Cu2Sb/BAs (001) Schottky contact by ML-DFT-r2SCAN => energy per unit interface area 0.66 J/m2
TiAl3 on AlGaSb2(001) by ML-DFT-r2SCAN => energy per unit interface area 1.14 J/m2
Ti2AlC/InAs (100) Schottky contact by ML-DFT-r2SCAN => energy per unit interface area -0.28 J/m2
ScSb on c-BN(001) by ML-DFT-r2SCAN => energy per unit interface area 2.93 J/m2
Ta2B/3C-SiC (110) Schottky contact by ML-DFT-r2SCAN => energy per unit interface area 2.50 J/m2
Zr2Pd/3C-SiC (110) Schottky contact by ML-DFT-r2SCAN => energy per unit interface area 1.29 J/m2
V2Ga5 on Si(110), with segregated Pt by ML-DFT-r2SCAN => energy per unit interface area 0.46 J/m2
Rh2Sn/c-BN (001) Schottky contact by ML-DFT-r2SCAN => energy per unit interface area 4.62 J/m2
PtPb4 on O-terminated diamond(110) by ML-DFT-r2SCAN => energy per unit interface area 1.52 J/m2
ScPt/GaP (100) Schottky contact by ML-DFT-r2SCAN => energy per unit interface area 0.35 J/m2
TiAl2/O-terminated diamond (100) Schottky contact by ML-DFT-r2SCAN => energy per unit interface area -4.44 J/m2
La3In/4H-SiC (000-1) Schottky contact by ML-DFT-r2SCAN => energy per unit interface area 1.14 J/m2
ScNiGa2/InAlAs2 (110) Schottky contact by ML-DFT-r2SCAN => energy per unit interface area 0.53 J/m2
Hf2Au/AlGaN2 (0001) Schottky contact by ML-DFT-r2SCAN => energy per unit interface area -0.09 J/m2
RhIn on β-Ga2O3(-201) by ML-DFT-r2SCAN => energy per unit interface area 1.26 J/m2
Nb5Sb4 on InGaP2(001) by ML-DFT-r2SCAN => energy per unit interface area 0.65 J/m2